{"compound": "sodium molybdenum nitride NaMo₃N₄", "space_group": "P3̄m1, No. 164", "method": "ML-r2SCAN", "bulk modulus [GPa]": 232}
{"compound": "H₃₂C₂₉N₆O₅", "space_group": "P1̄, No. 2", "method": "ML-r2SCAN+rVV10", "bulk modulus [GPa]": 13.5}
{"compound": "intermetallic V₂CoPd₆", "space_group": "Fmmm, No. 69", "method": "ML-r2SCAN", "bulk modulus [GPa]": 177}
{"compound": "Sn₇SiO₄", "space_group": "P4̄, No. 81", "method": "ML-r2SCAN+rVV10", "bulk modulus [GPa]": 36.8}